Values estimated by a neural network for real and hypothetical materials:

Crystal, Functional, Remark, Interfacial cleavage energy [J/m²]
AgMg (110) in contact with NaTaO3 (001), ML-r²SCAN+rVV10, this method failed a lab check, 1.02